| Crystal | Symmetry | Functional | Theoretical density [g cm⁻³] |
|---|---|---|---|
| Cu24Dy4Na3O32Rb | #204 | ML-r2SCAN+U | 6.58 |
| GeSc2Te | #166 | ML-r2SCAN+rVV10 | 5.19 |
| lead orthogermanate | #135 | ML-r²SCAN | 8.20 |
| NiPdTa8 | #123 | ML-r²SCAN | 15.9 |
| Cs3GeI2KTe2 | #119 | ML-r²SCAN | 3.89 |
| Au4Pd3Y2 | #12 | ML-r²SCAN | 13.0 |
| La8S4SeTe3 | #31 | ML-r2SCAN+rVV10 | 6.12 |
| O12Se3Yb2 | #15 | ML-r²SCAN | 5.39 |